compound & symmetry & case & theory & remark & result \\
\hline
β-Ga2O3/β-Al0.25Ga1.75O3 on β-Al0.25In0.25Ga1.5O3(010) & - & - & an ML model of a dielectric-dependent hybrid + SOC & this method failed a lab check & electron barrier from the first layer into the second layer 0.23 eV \\
LaFeS3 & Pnma & - & ML-r²SCAN & - & electron effective mass 2.24 m_e \\
non-crystalline Sn$_{0.81}$Ti$_{0.16}$Ge$_{0.03}$O$_{x}$ & - & - & ML-r2SCAN+rVV10 & a learned potential made the glass & formation energy relative to the pure elements -1.98 eV atom⁻¹ \\
FeMg$_{3}$ & Pm$\bar{3}$m & (111) facet & ML-RPBE & - & DFT-RPBE adsorption energy E$_{ads}$ of H -0.39 eV \\
LiAlSn$_{2}$F$_{12}$ & P1 & - & ML-r²SCAN & without LO-TO splitting & highest optical phonon frequency at Γ 717 1/cm \\
Hf$_{6}$Ta$_{2}$Ti$_{3}$Ir$_{9}$Rh$_{10}$ & P6$_{3}$/mmc & - & ML-r²SCAN & - & compression modulus 255 GPa \\
non-crystalline silicon phosphorus niobium oxynitride (P/(Si+P+Nb) = 0.24, Nb/(Si+P+Nb) = 0.1, N/(N+O) = 0.12) & - & - & ML-r2SCAN+rVV10 & a learned potential made the glass & Young's modulus (Y) 75 GPa \\
Sm$_{2}$FeCo$_{3}$ & R$\bar{3}$m & neutral Fe vacancy defect, Fe-rich conditions & ML-r²SCAN & - & energy of formation 1.23 eV \\
amorphous Ta76Ga24 oxide & - & - & ML-r2SCAN with HSE06's shift & a learned potential made the glass; this method failed a lab check & estimated Tauc optical gap 4.77 eV \\
FeS & P4/nmm & 300 K & ML-r2SCAN+rVV10 & - & κ$_{lat}$ without phonon-isotope scattering 10.3 W/(m·K) \\
Lu7HfMo12Se48 & P1 & - & ML-r²SCAN & - & estimated band gap 0.00 eV \\
Pnma BaCu$_{2}$Se$_{2}$(100) covered by Fm$\bar{3}$m Co$_{2}$MnSi(110) & - & - & ML-r2SCAN+rVV10 & this method failed a lab check & work of separation W$_{sep}$ 2.20 J/m² \\
As$_{2}$MoO$_{8}$ & Cm & - & ML-HSE06 & - & estimated band gap 3.33 eV \\
MoSeS & P-6m2 & Ni on Mo's site & ML-HSE06 & further charges may be stable & (0/-) thermodynamic transition level above the valence band edge 0.68 eV \\
InGaAs (In fraction 0.875)/Al$_{0.6875}$Ga$_{0.3125}$As$_{0.875}$P$_{0.125}$ heterojunction, (110) orientation, at the in-plane lattice constant of GaSb & - & - & ML-HSE06 + SOC & this method failed a lab check & hole barrier from the first layer into the second layer 0.09 eV \\
Ag$_{2}$ScSbO$_{5}$ & C2/c & - & ML-DD-r2SCANH with spin-orbit coupling & - & estimated band gap 3.13 eV \\
Sc2CuIn2 & P4/mbm & - & ML-r²SCAN & - & compression modulus 80 GPa \\
Cs$_{3}$PO$_{3}$F$_{2}$ & Fmm2 & 300 K & ML-r²SCAN & - & κ$_{lat}$ without phonon-isotope scattering 0.54 W/(m·K) \\
amorphous As35Ge19P21Se25 & - & - & ML-r2SCAN with HSE06's shift & a learned potential made the glass; this method failed a lab check & estimated Tauc optical gap 0.98 eV \\
Pr$_{2}$NiGa$_{9}$Ge$_{2}$ & P4/nmm & - & ML-r²SCAN & 4f levels left out & estimated band gap 0.00 eV \\
non-crystalline C$_{0.57}$Al$_{0.34}$H$_{0.09}$ (mass density 2.450 g cm⁻³) & - & - & ML-r2SCAN+rVV10 & a learned potential made the glass & Young's modulus (Y) 210 GPa \\
Al3O3N & R-3m & S on N's site, in the growth that favours it most & ML-r2SCAN with HSE06 band edges & further charges may be stable & formation energy (E$_{F}$ = E$_{g}$/2) 1.81 eV \\
MgInAlTeSe$_{3}$ & P1 & - & ML-r2SCAN+rVV10 & - & hole effective mass m$_{h}$* 1.08 m_e \\
CaBi$_{2}$O$_{4}$ & R$\bar{3}$m & - & ML-r2SCAN, quasi-harmonic to first order & - & direction-averaged linear expansion coefficient α$_{L}$(300 K) computed with the r2SCAN functional 11.0 10⁻⁶/K \\